Li₃Sb(110)/CuAlS₂(110) by ML-r2SCAN+rVV10 with HSE06 band edges -> VBO (Li₃Sb relative to CuAlS₂) 1.45 eV